According to ML-DFT-PBEsol, Rh2V2AlNb4Ta5 (P3_121) has an intrinsic resistivity at 300 K of 57 μΩ cm.

According to ML-DFT (r2SCAN), Na5Ca2C (R-3m) has an intrinsic resistivity at 300 K of 7 μΩ cm.

At the ML-DFT (r2SCAN) level, IrCo19Y4 (Imm2) shows an intrinsic resistivity at 300 K of 47 μΩ cm.

At the ML-DFT (r2SCAN) level, Ca4Sb (R-3m) shows an intrinsic resistivity at 300 K of 30 μΩ cm.